Rough figures, taken from calculations and perturbed at random.

The entry for a pair made of a gallium substitutional on silicon and a gallium substitutional on silicon (GaSi–GaSi) in alpha-quartz silica (remark: the host may rearrange around Ga_Si–Ga_Si(+1)) records the approximate HSE binding energy (positive if they attract) (Ga_Si(0) + Ga_Si(+1) → Ga_Si–Ga_Si(+1)) as about 1.1 eV.
Applied to Mg on Si's site next to interstitial Cu in alpha-quartz SiO2 (P3221) (remark: Mg_Si–Cu_i can rearrange into a lower defect; the host may rearrange around Mg_Si(0)), approximate PBE0 gives the binding energy (positive if they attract) (Mg_Si(0) + Cu_i(+2) → Mg_Si–Cu_i(+2)) as 1.91 eV.
In the case of Ti on Ga's site next to interstitial O in β-Ga2O3 (C2/m), the binding energy (positive if they attract) (Fermi level at the host's own trapped hole's level) from approximate HSE is about -0.8 eV.
Here the binding energy (positive if they attract) (Ti_Si(0) + v_N(0) → Ti_Si–v_N(0)) for a pair made of the nitrogen vacancy and a titanium substitutional on silicon (VN–TiSi) in beta-silicon nitride (P6$_3$/m) is given by approximate HSE as about 1.64 eV.
The short answer is that the approximate r²SCAN binding energy (positive if they attract) (Au_Si(-1) + F_i(+1) → Au_Si–F_i(0)) for a pair made of an interstitial fluorine atom and a substitutional gold dopant (F$_\text{i}$–Au$_\text{Si}$) in diamond cubic silicon is about 0.62 eV.
Within approximate HSE, the binding energy (positive if they attract) (Sn_Ga(+1) + O_i(+1) → Sn_Ga–O_i(+2)) for a pair made of a native oxygen interstitial and a tin substitutional on gallium (O$_\text{i}$–Sn$_\text{Ga}$) in β-gallium oxide comes to about -0.6 eV.
The approximate PBE0 prediction for the binding energy (positive if they attract) (Mg_Si(-2) + Na_i(+1) → Mg_Si–Na_i(-1)) of a pair made of an interstitial sodium atom and a magnesium substitutional on silicon (Na$_\text{i}$–Mg$_\text{Si}$) in quartz (silica) (P3$_2$21) is 2.56 eV.
Within approximate HSE, the binding energy (positive if they attract) (Fermi level at mid-gap) for a pair made of a phosphorus substitutional on silicon and a boron substitutional on silicon (PSi–BSi) in sinoite (disilicon dinitride oxide) comes to about 0.75 eV.
For the binding energy (positive if they attract) (Mg_Zn(0) + v_Ga(0) → Mg_Zn–v_Ga(0)) for Mg on Zn's site next to a vacancy of Ga in InGaZnO4 (P2/m, an ordered alloy) (remark: the host may rearrange around Mg_Zn–v_Ga(0); the host may rearrange around v_Ga(0); v_Ga can rearrange into a lower defect), the approximate r²SCAN value is about 0.26 eV.
Question: For O on N's site next to a vacancy of N in wurtzite GaN (P63mc), what is the binding energy (positive if they attract) (O_N(+1) + v_N(-1) → O_N–v_N(0)) in approximate HSE? Answer: 0.8 eV.
In the approximate PBE0 description of N on O's site next to Sn on In's site in bixbyite In2O3 (Ia-3) (remark: the host may rearrange around N_O–Sn_In(+3)), the binding energy (positive if they attract) (N_O(+2) + Sn_In(+1) → N_O–Sn_In(+3)) is -0.2 eV.
The approximate HSE prediction for the binding energy (positive if they attract) (Te_P(+1) + H_i(-1) → Te_P–H_i(0)) of Te on P's site next to interstitial H in zinc-blende GaP (F-43m) is 1.00 eV.
Using approximate r²SCAN, we find that the binding energy (positive if they attract) (Al_Hf(-1) + H_i(+1) → Al_Hf–H_i(0)) for a pair made of an interstitial hydrogen atom and an aluminum substitutional on hafnium (H$_\text{i}$–Al$_\text{Hf}$) in monoclinic HfZrO$_4$ (HZO) (Pc, ordered alloy phase) is about 0.90 eV.
Within the approximate HSE approximation, the binding energy (positive if they attract) (Fermi level at mid-gap) for a pair made of an oxygen substitutional on nitrogen and a boron substitutional on gallium (ON–BGa) in wurtzite gallium nitride takes the value 0.5 eV.
